Calculated results with some random noise added

| compound | space group | case | theory | remark | result |
|---|---|---|---|---|---|
| monoclinic ZrO2 | P21/c | F on O's site next to Y on Zr's site | approximate HSE06 | - | Eb (Fermi energy at the conduction band edge, > 0 is attractive) 0.18 eV |
| bixbyite indium(III) oxide | #206 | zinc–tungsten defect pair (Zn_In–W_In) | approximate HSE06 | - | Eb (neutral defects, > 0 is attractive) 3.56 eV |
| monoclinic hafnia | #14 | tin–magnesium defect pair (Sn_Hf–Mg_Hf) | approximate HSE06 | - | (0/2-) level relative to the valence band maximum 1.21 eV |
| HfZrO4 | Pc | N on O's site next to N on O's site, an ordered alloy | approximate HSE06 | - | (3+/2+) level's depth below the conduction band minimum 3.57 eV |
| hexagonal tungsten disulfide | #194 | migration of the titanium interstitial, bulk 2H, q=+2, unpaired electrons: 2 | approximate HSE06 | r2SCAN's barrier changed by -0.15 eV from the smaller supercell to the larger, so it may not be converged in the cell's size | migration energy for two-dimensional diffusion in the (0 0 1) plane 1.11 eV |
| hexagonal zinc oxide | #186 | migration of the platinum interstitial, wurtzite, q=0 | approximate r2SCAN | - | migration energy for two-dimensional diffusion in the (0 0 1) plane 1.25 eV |
| quartz (silica) | #154 | lithium–sulfur defect pair (Li_i–S_O) | approximate HSE06 | S_O–Li_i(+1) is lower with its parts further apart | Eb (Fermi energy at mid-gap, > 0 is attractive) -0.58 eV |
| 2H-tungsten diselenide | #194 | vacancy–tantalum defect pair (V_W–Ta_W) | approximate HSE06 | - | Eb (Ta_W′ + V_W× → (Ta_W-V_W)′, > 0 is attractive) 0.3 eV |
| hexagonal lanthana | #164 | silicon–germanium defect pair (Si_La–Ge_La) | approximate HSE06 | - | Eb (Ge_La′ + Si_La• → (Ge_La-Si_La)×, > 0 is attractive) 0.23 eV |
| zinc-blende indium phosphide | - | cadmium–carbon defect pair (Cd_In–C_P) | approximate HSE06 | C_P–Cd_In can rearrange into a lower defect | Eb (Fermi energy at mid-gap, > 0 is attractive) -0.54 eV |
| zircon-type hafnium silicate | - | hydrogen–vacancy defect pair (H_i–V_O) | approximate HSE06 | some electrons of v_O(-3) may be the host's own | Eb (Fermi energy at the conduction band edge, > 0 is attractive) -0.18 eV |
| alpha-aluminum oxide | - | zinc–carbon defect pair (Zn_Al–C_Al) | approximate HSE06 | C_Al–Zn_Al(-3) has rearranged away from the named sites; the host may rearrange around C_Al–Zn_Al(-3) | (2-/3-) level relative to the valence band maximum 6.23 eV |
| wurtzite aluminum nitride | - | titanium–oxygen defect pair (Ti_Al–O_N) | approximate HSE06 | - | (1+/0) level relative to the valence band maximum 3.84 eV |
| wurtzite beryllium oxide | - | lithium–fluorine defect pair (Li_Be–F_O) | approximate HSE06 | - | (0/2-) level relative to the valence band maximum 8.42 eV |
| rutile (titanium dioxide) | - | gallium–gallium defect pair (Ga_Ti–Ga_Ti) | approximate HSE06 | sensitive to the host's soft mode; Ga_Ti–Ga_Ti can rearrange into a lower defect | Eb (Fermi energy at mid-gap, > 0 is attractive) 0.03 eV |
| beta-silicon carbide | - | boron–boron defect pair (B_Si–B_Si) | approximate HSE06 | - | Eb (B_Si′ + B_Si′ → (B_Si-B_Si)′′, > 0 is attractive) -0.39 eV |
| 2H-MoS2 | P63/mmc | N on S's site next to interstitial H | approximate HSE06 | - | Eb (Fermi energy at mid-gap, > 0 is attractive) 2.93 eV |
| cuprite copper(I) oxide | - | zinc–zinc defect pair (Zn_Cu–Zn_Cu) | approximate HSE06 | - | (1+/0) level relative to the valence band maximum 0.83 eV |
| cassiterite (tin dioxide) | - | hydrogen–nitrogen defect pair (H_i–N_O) | approximate HSE06 | N_O–H_i(+5) may not be converged; the host may rearrange around N_O–H_i(+5); N_O(+4) may not be converged; the host may rearrange around N_O(+4) | Eb (N_O•••• + H_i• → (N_O-H_i)•••••, > 0 is attractive) -1.45 eV |
| β-Si3N4 | P63/m | vacancy of N next to a vacancy of Si | approximate HSE06 | v_Si can rearrange into a lower defect | Eb (V_N•• + V_Si× → (V_N-V_Si)••, > 0 is attractive) 4.08 eV |
| rhombohedral perovskite LAO | - | strontium–calcium defect pair (Sr_La–Ca_La) | approximate HSE06 | - | Eb (Ca_La′ + Sr_La′ → (Ca_La-Sr_La)′′, > 0 is attractive) 0.3 eV |
| beta-Ga2O3 | C2/m | F on O's site next to Fe on Ga's site | approximate HSE06 | - | Eb (F_O• + Fe_Ga× → (F_O-Fe_Ga)•, > 0 is attractive) -0.19 eV |
| InGaZnO4 | P2/m | Hf on In's site next to a vacancy of Ga, an ordered alloy | approximate HSE06 | Hf_In–v_Ga(+3) can rearrange into a lower defect; the host may rearrange around Hf_In–v_Ga(+3); Hf_In–v_Ga can rearrange into a lower defect; the host may rearrange around v_Ga(0); v_Ga can rearrange into a lower defect | Eb (Hf_In• + V_Ga× + 2 h⁺ → (Hf_In-V_Ga)•••, > 0 is attractive) 0.96 eV |
| cubic gallium arsenide | - | vacancy–tin defect pair (V_As–Sn_Ga) | approximate HSE06 | Sn_Ga–v_As(-1) can rearrange into a lower defect; Sn_Ga–v_As can rearrange into a lower defect; v_As can rearrange into a lower defect | Eb (Sn_Ga• + V_As′ + e⁻ → (Sn_Ga-V_As)′, > 0 is attractive) 1.3 eV |